Estimates, from a fitted model

For each compound: ML-estimated Debye temperature [kelvins]; ML-estimated bulk modulus B [GPa]; ML-estimated highest zone-centre phonon frequency [THz]
Pb2CuMoO6 229 47.3 27.5
AgRuB 336 184 20.6
BNi2Pd3 326 200 15.2
Ag2HgGeSe4 163 47.0 8.41
YbIO4 291 73 23.6
As2FNi2 296 99 10.6
LaGe12Ru4 362 131 8.96
Ga2GeNa2Se6 189 23.6 9.59
HfZrTi 248 97 6.02
Pb0.6Sn0.94Se0.06Te0.4 139 40.5 3.52
RbP2Os2 238 60 14.5
Ir2N 321 340 16.4
SrRu4P12 565 171 15.1
Cr2Ge 439 132 8.76
IrAs 290 201 8.06
ZrAu 267 141 5.34
BaCu2P2 307 65 9.06
Ho4.2RuAl8.8 386 91 10.4
BaP 223 37.3 11.1
Nd2Re3Sn5 248 114 6.65
TaPtSn 242 166 5.70
LaPPd3 226 118 9.20
PdZn2O2 324 136 16.8
CeAgP2 295 85 9.05